These notes report only estimates from a machine-learned model of what the named methods would give, not calculations or measurements. Some random noise has been added.

The value we adopt for the surrogate r2SCAN+rVV10 film-substrate work of separation (including relaxation, with the impurity remaining on the surface where it is more stable) of an overlayer of TiAl(101) on polar orthorhombic hafnia-type ZrO2(210) with an amount of Mg equivalent to 0.56 ML at the buried interface (remark: this method failed a lab check: a work of adhesion's change between two substrates) is about 1.77 J/m².
This section concerns a film of W(110) on Si-ended Ti3SiC2(0001) (312 MAX structure) with 1.1e15 F atoms per square centimetre at the interface (remark: not checked against measurements), whose relaxed film-substrate work of separation in surrogate r2SCAN is 0.8 J/m2.
We consider β-silicon nitride-type Si3N4(10-10) covered first with 7.9 atoms/nm² of B and then with Al(111) (remark: not checked against measurements), for which the surrogate r2SCAN relaxed separation work is about 2.0 J/m².
If surrogate r2SCAN is used for the Ag(111)-on-Ta-ended aluminium diboride-type TaB2(0001) interface carrying 0.83 ML of F (remark: not checked against measurements), the resulting relaxed interfacial work of separation is 0.58 J/m².
The predicted film-substrate work of separation (including relaxation, with the impurity remaining on the surface where it is more stable) for the TiN(001)/C-ended ζ-Fe2N-type W2C(110) interface after the addition of 6.3 atoms of N per square nanometre (remark: this method has passed no lab check, and failed one on pairs that react), using surrogate r2SCAN+rVV10, is 1.3 J/m2.
Density functional theory with surrogate r2SCAN+rVV10 puts the relaxed separation work (lower of the values for leaving the impurity on the film or on the substrate) for Zn(0001) bonded to scheelite-type SrMoO4(001) with 2/3 ML of C in between (remark: this method failed a lab check: a work of adhesion's change between two substrates) at about 0.4 J/m2.
